1. Ba2Au6AlSi in R-3m: ML-r²SCAN Im ε$_{inter}$ at ħω = 5 eV 4.93